Estimates from a network trained on simulations.

[ML-r²SCAN+U] Mn3 O14 V1 W2 (No. 4): elastic constant C66 = 73.3 GPa
[ML-DFT-r2SCAN] Ag1 Au1 Hf4 (No. 123): elastic constant C66 = 45.8 GPa
[ML-DFT-r2SCAN] Mn15 Ta5 V16 (No. 12): elastic constant C66 = 85.6 GPa
[ML-r²SCAN+rVV10] AgZnIn2Te2Se2 (Cc): elastic constant C66 = 11.2 GPa
[ML-r²SCAN+rVV10] Ba1 Ga2 Ge2 (No. 12): elastic constant C66 = 36.5 GPa
[ML-DFT-r2SCAN] Au2 Ga1 Ir2 (No. 127): elastic constant C66 = 52.5 GPa
[ML-DFT-r2SCAN] Au5 Rh1 Ti1 (No. 123): elastic constant C66 = 53.5 GPa
[ML-DFT-r2SCAN] Cu2 Ga1 In4 (No. 12): elastic constant C66 = 25.9 GPa
[ML-r²SCAN+U] BaFe(VO4)2 (P-1): elastic constant C66 = 35.4 GPa
[ML-DFT-r2SCAN] Ca1 Ge2 Zr2 (No. 12): elastic constant C66 = 59.8 GPa
[ML-r²SCAN+rVV10] Au2 Br8 Sb1 (No. 12): elastic constant C66 = 5.6 GPa
[ML-DFT-r2SCAN] Bi1 Co1 Cr1 S4 (No. 74): elastic constant C66 = 26.8 GPa
[ML-DFT-r2SCAN] Co4 Ta1 Ti5 (No. 123): elastic constant C66 = 74.7 GPa
[ML-DFT-r2SCAN] Al3 Ba1 Zn1 (No. 107): elastic constant C66 = 43.4 GPa
[ML-DFT-r2SCAN] Ca1 La1 Si2 (No. 26): elastic constant C66 = 50.4 GPa
[ML-DFT-r2SCAN] Br2 Ca2 S6 Sr2 Te1 (No. 14): elastic constant C66 = 19.2 GPa
[ML-DFT-r2SCAN] La1 Si6 Y5 (No. 62): elastic constant C66 = 72.0 GPa
[ML-DFT-r2SCAN] Ba2AgGa4Al3 (P21/m): elastic constant C66 = 33.3 GPa
[ML-DFT-r2SCAN] Ni1 Pt1 Rb2 (No. 119): elastic constant C66 = 8.7 GPa
[ML-DFT-r2SCAN] barium yttrium tantalate (No. 14): elastic constant C66 = 79.6 GPa
[ML-DFT-r2SCAN] Nb2O5 (C2/c): elastic constant C66 = 58.3 GPa
[ML-DFT-r2SCAN] Ge3 Ir2 N3 (No. 63): elastic constant C66 = 102.7 GPa
[ML-DFT-r2SCAN] Mn13Nb2Al2Si7 (Pnnm): elastic constant C66 = 107.9 GPa
[ML-DFT-r2SCAN] As2 Ni3 Pd6 Ti1 (No. 123): elastic constant C66 = 63.0 GPa
[ML-DFT-r2SCAN] Au4 Sn2 Sr1 (No. 115): elastic constant C66 = 11.7 GPa
[ML-DFT-r2SCAN] Ca2 Cu1 Y7 (No. 99): elastic constant C66 = 22.5 GPa
[ML-DFT-r2SCAN] Li1 Se1 W1 (No. 129): elastic constant C66 = 64.3 GPa
[ML-DFT-r2SCAN] Mo2 S1 (No. 59): elastic constant C66 = 98.4 GPa
[ML-DFT-r2SCAN] Mn2Co3Sb4 (P42/m): elastic constant C66 = 37.5 GPa
[ML-r²SCAN+U] Ba1 Co1 O6 Si2 (No. 15): elastic constant C66 = 50.4 GPa
[ML-DFT-r2SCAN] Ga3 Ir1 (No. 12): elastic constant C66 = 49.1 GPa
[ML-DFT-r2SCAN] Ba2 Ge4 Pt1 Rh1 (No. 38): elastic constant C66 = 39.6 GPa